Surrogate-model predictions

{"formula": "monoclinic Pt6Si5(001) with a C49 ZrSi2(010) overlayer", "xc": "ML-estimated r²SCAN+rVV10", "work of separation W_sep [J/m^2]": 3.49}
{"formula": "tetragonal AgAuF4(101) with a cubic KMgF3(110) overlayer", "xc": "ML-estimated r²SCAN+rVV10", "work of separation W_sep [J/m^2]": 0.61}